Estimates for ideal, clean interfaces

At the ML-estimated r2SCAN+rVV10 level, Pa-3 PdSb2(100) on Ibam V6Si5(110) shows a work of separation of 2.13 J/m².